Calculated results with some random noise added

Si, migration of the Al interstitial, singly positive by approximate DFT (r2SCAN) → barrier to migration along, but not necessarily only along, [1 0 -1] 1.41 eV
SiC [F-43m], migration of the Pd interstitial, 3C, net charge 0 by approximate hybrid DFT (HSE06) → E$_m$ (3D) 1.91 eV
ZrSiO$_4$ [I4$_1$/amd], migration of the Ge interstitial, zircon-type, net charge 0 by approximate hybrid DFT (HSE06) → migration barrier along [0 0 1] 0.28 eV
GaP, migration of the Ca interstitial, doubly positive by approximate DFT (r2SCAN) → E$_m$ (3D) 1.24 eV